Estimates from a network trained on simulations (not first-principles results):

Calculations on a single Al ↔ Ni site swap in AlNiO3 (space group P-1) (charge: 0) with ML-r2SCAN+U yield an energy to exchange two nearby atoms of 0.27 eV. Calculations on a single Ga ↔ Sc site swap in Dy4ScGa12 (space group Im-3m) (charge: 0) with ML-r²SCAN yield an energy to exchange two nearby atoms of 1.80 eV. With ML-r²SCAN, we obtain for Pb and Si on each other's sites in Ca5SiPb3 (space group P63/mcm) (charge: 0) an energy to exchange two nearby atoms of 0.30 eV. With ML-r²SCAN, we obtain for a single Ta ↔ Ga site swap in YTa2Ga2 (space group I4/mmm) (charge: 0) an energy to exchange two nearby atoms of 2.06 eV.